formula  functional  remark  work of separation [J/m^2]
Fm-3m YSb(100) on P4132 Mo3Al2C(110)  ML-r²SCAN+rVV10  this method failed a lab check  1.9
I41/amd HfSiO4(101) on P63mc CdSe(10-10)  ML-r²SCAN+rVV10  this method failed a lab check  0.7
Ge<sub>2</sub>ON<sub>2</sub> (100) on La<sub>2</sub>TiO<sub>5</sub> (001)  ML-r²SCAN+rVV10  this method failed a lab check  2.2
cubic CsPbBr<sub>3</sub> (110) on ZrGe<sub>2</sub> (001)  ML-r²SCAN+rVV10  this method failed a lab check  0.6
MoP (0001) on ferroelectric orthorhombic ZrO<sub>2</sub> (100)  ML-r²SCAN+rVV10  this method failed a lab check  2.5
tetragonal MoO<sub>2</sub> (100) on monoclinic MoO<sub>2</sub> (100)  ML-r²SCAN+rVV10  this method failed a lab check  2.4
NbAu<sub>2</sub> (11-20) on GaAs (100), fit 2  ML-r²SCAN+rVV10  this method failed a lab check  2.4
PtCoO<sub>2</sub> (0001) on SiO<sub>2</sub> (101) (P4<sub>1</sub>2<sub>1</sub>2)  ML-r²SCAN+rVV10  this method failed a lab check  3.3
Ge (110) on NaRhO<sub>2</sub> (10-14)  ML-r²SCAN+rVV10  this method failed a lab check  1.4
Cu (110) on CaMg<sub>2</sub>Sb<sub>2</sub> (0001)  ML-r²SCAN+rVV10  this method failed a lab check  1.7
Au (111) on NdSb (100)  ML-r²SCAN+rVV10  this method failed a lab check  1.6
Fd-3m LuIr2(110) on Fm-3m Cu(110), fit 3  ML-r²SCAN+rVV10  this method failed a lab check  3.9
CaS (100) on Y<sub>2</sub>GeO<sub>5</sub> (20-1)  ML-r²SCAN+rVV10  this method failed a lab check  0.8
Fm-3m Al(111) on Pmc21 ScAlN2(110) [wurtzite (10-10)]  ML-r²SCAN+rVV10  this method failed a lab check  1.8
Hf<sub>3</sub>Al<sub>3</sub>C<sub>5</sub> (0001) on RbPrSe<sub>2</sub> (10-14)  ML-r²SCAN+rVV10  this method failed a lab check  1.0
Pna21 ZnGeN2(100) on R-3m Bi2Se3(0001)  ML-r²SCAN+rVV10  this method failed a lab check  0.5
Y<sub>3</sub>Ge<sub>4</sub> (001) on TiC (100)  ML-r²SCAN+rVV10  this method failed a lab check  1.9
CaS (100) on YCu<sub>5</sub> (10-10)  ML-r²SCAN+rVV10  this method failed a lab check  1.2
Pnma Ni3B(010) on R-3c InF3(01-12), fit 4  ML-r²SCAN+rVV10  this method failed a lab check  1.4
Ia-3 La2O3(110) on Fm-3m Au(110)  ML-r²SCAN+rVV10  this method failed a lab check  1.2
Im-3m Mo(100) on Cmcm YSi(111)  ML-r²SCAN+rVV10  this method failed a lab check  3.5
TaSi<sub>2</sub> (0001) on LaPd<sub>3</sub> (100), fit 2  ML-r²SCAN+rVV10  this method failed a lab check  4.0
TiCoSb (100) on tetragonal GeO<sub>2</sub> (110)  ML-r²SCAN+rVV10  this method failed a lab check  1.5
Mg (0001) on K<sub>3</sub>Sb (0001)  ML-r²SCAN+rVV10  this method failed a lab check  0.3